{"formula": "NaAlF4(010) deposited on Si(111)", "xc": "ML-r2SCAN+rVV10 with HSE06 band edges", "VBO (NaAlF4 − Si) [eV]": -4.64}
{"formula": "Li3Sb(100) deposited on CuGaS2(110), coincidence cell 2", "xc": "ML-r2SCAN+rVV10 with HSE06 band edges", "VBO (Li3Sb − CuGaS2) [eV]": 1.25}
{"formula": "MgAs4(101) deposited on ZnTe(110)", "xc": "ML-r2SCAN+rVV10 with HSE06 band edges", "VBO (MgAs4 − ZnTe) [eV]": 0.11}
{"formula": "R-3m B6P(0001) on R-3c Al2O3(0001)", "xc": "ML-r2SCAN+rVV10 with HSE06 band edges", "VBO (B6P − Al2O3) [eV]": 2.62}
{"formula": "TlAgTe(100) deposited on Zn2SnO4(100) [spinel (110)], coincidence cell 2", "xc": "ML-r2SCAN+rVV10 with HSE06 band edges", "VBO (TlAgTe − Zn2SnO4) [eV]": 2.36}
{"formula": "P42/mnm ZnSb2O6(100) on Fddd Sc2S3(001)", "xc": "ML-r2SCAN+rVV10 with HSE06 band edges", "VBO (ZnSb2O6 − Sc2S3) [eV]": -2.43}
{"formula": "Fm-3m SrSe(100) on F-43m CdTe(110)", "xc": "ML-r2SCAN+rVV10 with HSE06 band edges", "VBO (SrSe − CdTe) [eV]": -0.51}
{"formula": "KBr(100) deposited on PbSe(110), coincidence cell 3", "xc": "ML-r2SCAN+rVV10 with HSE06 band edges", "VBO (KBr − PbSe) [eV]": -2.52}
{"formula": "rhombohedral Al2O3(0001) deposited on SiGe(110)", "xc": "ML-r2SCAN+rVV10 with HSE06 band edges", "VBO (Al2O3 − SiGe) [eV]": -3.78}
{"formula": "MgO(100) deposited on cubic CdSe(110), coincidence cell 2", "xc": "ML-r2SCAN+rVV10 with HSE06 band edges", "VBO (MgO − CdSe) [eV]": -0.71}
{"formula": "P63mc PbI2(0001) [4H polytype] on F-43m GaAs(111)A, fit 2", "xc": "ML-r2SCAN+rVV10 with HSE06 band edges", "VBO (PbI2 − GaAs) [eV]": -2.24}
{"formula": "Bi2MoO6(100) deposited on BaB2Se6(001)", "xc": "ML-r2SCAN+rVV10 with HSE06 band edges", "VBO (Bi2MoO6 − BaB2Se6) [eV]": -1.75}